Estimates, from a fitted model

For each compound: ML-estimated thermal conductivity [W/(m K)]; ML-estimated tensile modulus [GPa]; ML-estimated formation enthalpy [eV/atom]; ML-estimated melting point [K]; ML-estimated volume per atom [Å³ per atom]
BeAl1.977Mo0.023S4: 4.6 120 -1.33 1500 16.86
BaGa2Te4 [Imma]: 1.0 36 -0.91 1200 34.6
Sm3Al5O12: 8 260 -3.65 2200 11.13
TlPS2: 1.1 24 -0.33 690 25.1
Ga8H12I2Tl: 2.0 24 -0.11 480 18.10
KCaTe2: 4.0 32 -1.37 1200 35.4
Pd2OsS6: 18 69 -0.36 1100 18.28
Sc2NiO4: 6.5 190 -3.12 2400 11.28